Estimated by a model fitted to DFT

bixbyite In2O3, interstitial Cl and one C atom in place of a host In atom side by side | ML-predicted HSE06 | binding energy for C_In(+1) + Cl_i(+1) → C_In–Cl_i(+2): 0.8 eV
tetragonal O₃SrTi, complex of a Mo substitutional on Sr and interstitial vanadium | surrogate HSE06 hybrid DFT | association energy (Mo_Sr[3+] + vanadiumᵢ[3+] → (Mo_Sr-vanadiumᵢ)[6+], positive means attraction): 0.07 eV
crystalline InGaZnO4, with Ga and Zn ordered in rows, complex of Nb on the Ga sublattice and Nb at a site normally held by Zn at nearest-neighbour separation | ML-estimated HSE06 | complex binding energy for total charge +4: -0.97 eV
HfZrO4 (Pc), Ag at a site normally held by Zr paired with Ti on the Hf sublattice at nearest-neighbour distance, an ordered alloy | ML-estimated HSE06 | association energy for Ag_Zr(-3) + Ti_Hf(-2) → Ag_Zr–Ti_Hf(-5): -0.7 eV
wurtzite BeO (P63mc), interstitial H with the Ga-on-O substitution as its nearest neighbour | ML-HSE06 | binding energy associated with Ga_O(-1) + H_i(0) → Ga_O–H_i(-1): 3.35 eV
fluorite CeO2, nearest-neighbor pair of Zr substituting for Ce and Ta on the Ce site | estimated HSE06 | reaction energy gain for Ta_Ce(+1) + Zr_Ce(0) → Ta_Ce–Zr_Ce(+1): 0.33 eV
rutile TiO2, nearest-neighbor pair of an extra, interstitial sodium atom and zinc in place of one titanium atom | estimated HSE06 | fixed-charge binding energy for Zn_Ti(+1) + Na_i(+1) → Zn_Ti–Na_i(+2): 0.23 eV
CuAu-I ordered InGaAs2 (P-4m2), Be replacing a Ga atom paired with substitutional F on the As sublattice, an ordered alloy | ML-predicted HSE06 | complex binding energy for total charge +1: 0.98 eV
alpha-Al2O3, substitutional Be on the Al site and substitutional Mg on the Al site on neighbouring sites | ML-HSE06 | energy released by the reaction Be_Al(-1) + Mg_Al(-1) → Be_Al–Mg_Al(-2): -0.45 eV
wurtzite AlN, nearest-neighbor pair of Sc on the Al site and a P_Al substitution | ML-HSE06 | binding energy for P_Al(-2) + Sc_Al(0) → P_Al–Sc_Al(-2): 0.64 eV
β-Si3N4, Ti_Si-Zr_Si pair | estimated HSE06 | binding energy for all-neutral constituents: 0.09 eV
α-quartz SiO2, Be on Si's site next to Be on Si's site | ML-estimated HSE06 | complex binding energy, Be_Si(-2) + Be_Si(-1) → Be_Si–Be_Si(-3): -0.93 eV
rhombohedral LaAlO3, Ca_Al-Sc_La pair | surrogate HSE06 | reaction energy gain for Ca_Al(0) + Sc_La(0) → Ca_Al–Sc_La(0): 0.57 eV
rock-salt MgO, substitutional silver on the magnesium sublattice next to sulfur at an oxygen site | ML-estimated HSE06 | neutral-state association energy: 0.68 eV
4H-SiC, Pd on the C sublattice directly beside a single Ag atom replacing Si | ML-estimated HSE06 | binding energy of the complex formed via Ag_Si(-1) + Pd_C(0) → Ag_Si–Pd_C(-1): 2.79 eV
litharge-type SnO, N interstitial and P substituting for O on neighbouring sites | ML-HSE06 | binding energy, neutral complex from neutral partners: 1.4 eV
zinc-blende CdTe, complex of F replacing a Te atom and interstitial Mn | surrogate HSE06 | binding energy in the neutral charge state: 0.92 eV
2H-MoS2 (P63/mmc), O on S's site next to interstitial Li | estimated HSE06 | energy gain upon O_S(0) + Li_i(+1) → O_S–Li_i(+1): 0.09 eV
hexagonal La2O3, complex of scandium replacing a lanthanum atom and a missing oxygen atom | surrogate HSE06 | binding energy (positive if they attract) (Sc_La(0) + v_O(0) → Sc_La–v_O(0)): 0.12 eV
zinc-blende GaAs (F-43m), Be substituting for Ga next to Te in place of one As atom | ML-predicted HSE06 | fixed-charge binding energy (q = 0): 0.48 eV
monoclinic ZrO2 (P21/c), substitutional Be on the Zr site next to substitutional Sc on the Zr site | ML-estimated HSE06 | energy gain upon Be_Zr(+1) + Sc_Zr(-1) → Be_Zr–Sc_Zr(0): 0.88 eV
baddeleyite-type HfO2, complex of a Be_Hf substitution and an extra, interstitial Na atom | ML-HSE06 | binding energy at E_F = the conduction band's bottom: 1.38 eV
sphalerite (ZnS), complex of tantalum on the zinc site and interstitial nickel | ML-HSE06 | binding energy, neutral complex from neutral partners: 0.42 eV
sinoite (Si2N2O), one B atom in place of a host Si atom with the Sc_Si substitutional defect as its nearest neighbour | ML-HSE06 | binding energy (positive if they attract) (B_Si(+1) + Sc_Si(0) → B_Si–Sc_Si(+1)): 1.23 eV
β-Ga2O3, Ti on Ga's site next to interstitial Cr | surrogate HSE06 | binding energy (positive if they attract) (Ti_Ga(+1) + Cr_i(+3) → Ti_Ga–Cr_i(+4)): -1.16 eV
B4 ZnO, 1NN complex of the N_O substitutional defect with P at a site normally held by O | ML-predicted HSE06 | binding energy with pair and constituents neutral: 1.09 eV
2H-WSe2, O interstitial paired with a single Si atom replacing Se at nearest-neighbour distance | ML-HSE06 | binding energy (positive if they attract) (Fermi level at the valence band's top): 1.07 eV
zinc-blende GaP, vacant Ga site beside a Be atom occupying a Ga site | ML-predicted HSE06 | complex binding energy for total charge -2: -0.11 eV
silicon, pair made of substitutional O and an interstitial vanadium atom | estimated HSE06 | association energy for (O$_{\mathrm{Si}}$-vanadium$_{\mathrm{i}}$)$^{+}$ formed from O$_{\mathrm{Si}}^{0}$ + vanadium$_{\mathrm{i}}^{+}$ (positive means attraction): 2.06 eV
rutile SnO2 (P42/mnm), Si_Sn substitution beside In on the Sn site | ML-estimated HSE06 | complex binding energy with E_F at the valence band's top: 0.38 eV
Ge-I, 1NN complex of substitutional Te on the Ge site with one Zn atom in place of a host Ge atom | surrogate HSE06 | binding energy in the neutral charge state: 2.95 eV
wurtzite GaN (P63mc), nearest-neighbor pair of substitutional O on the N sublattice and Mo at a Ga site | ML-estimated HSE06 | binding energy associated with Mo_Ga(0) + O_N(+1) + e⁻ → Mo_Ga–O_N(0): 0.55 eV